Machine-learning estimates, not calculations

ML-predicted r2SCAN+rVV10 gives a film of Nb5B6(010) (Cmmm) on Mo3B2(100) (P4/mbm) an interface separation energy of 6.09 J/m^2.
ML-predicted r2SCAN+rVV10 gives a film of TaAs(001) (I41md) on RuP2(010) (Pnnm) (remark: this method failed a lab check: work of separation) an interface separation energy of 3.79 J/m^2.
ML-predicted r2SCAN+rVV10 gives a film of Nb(110) (Im-3m) on CoGe2(201) (Cmce) an interface separation energy of 3.94 J/m^2.
ML-predicted r2SCAN+rVV10 gives a film of Ti3AlC2(0001) (P63/mmc) on Ta(111) (Im-3m) an interface separation energy of 3.93 J/m^2.
ML-predicted r2SCAN+rVV10 predicts that a film of Re(10-11) (P63/mmc) on MoO2(10-1) (P21/c) has an interface separation energy of 3.59 J/m^2.
ML-predicted r2SCAN+rVV10 gives a film of CaZn2P2(0001) (P-3m1) on BAs(111)B (F-43m) an interface separation energy of 1.74 J/m^2.
ML-predicted r2SCAN+rVV10 gives a film of PtAl(110) (P213) on SnO2(110) (P42/mnm) (remark: this method failed a lab check: work of separation) an interface separation energy of 2.05 J/m^2.
ML-predicted r2SCAN+rVV10 predicts that a film of TiH2(101) (I4/mmm) on LaRh(111) (Cmcm) has an interface separation energy of 1.78 J/m^2.
ML-predicted r2SCAN+rVV10 gives C2/m BaBiO3(111) on F-43m NbRuSb(110) an interface separation energy of 3.17 J/m^2.
ML-predicted r2SCAN+rVV10 gives Os(0001) on B-ended MgB2(0001) (aluminium diboride structure) (remark: this method has passed no lab check, and failed one on pairs that react) a work of interfacial separation per unit area of 5.56 J/m^2.
ML-predicted r2SCAN+rVV10 predicts that a film of Ni(100) (Fm-3m) on W5Si3(100) (I4/mcm) has an interface separation energy of 3.32 J/m^2.
ML-predicted r2SCAN+rVV10 predicts that a film of ThP(100) (Fm-3m) on PdCoO2(01-12) (R-3m) has an interface separation energy of 2.43 J/m^2.
ML-predicted r2SCAN+rVV10 predicts that C2/m Ni3Sn4(001) on Fm-3m CdO(100) (remark: this method failed a lab check: work of separation) has an interface separation energy of 1.11 J/m^2.
ML-predicted r2SCAN+rVV10 predicts that P63/mmc WSe2(0001) on R-3m Sr2NBr(0001) has an interface separation energy of 0.17 J/m^2.
ML-predicted r2SCAN+rVV10 gives Bi(0001) on top of olivine-type BeAl2O4(101) (remark: this method failed a lab check: a work of adhesion's change between two substrates) a work of interfacial separation per unit area of 0.46 J/m^2.
ML-predicted r2SCAN+rVV10 gives a film of InSb(100) (F-43m) on Ba3P14(010) (P21/c) an interface separation energy of 0.7 J/m^2.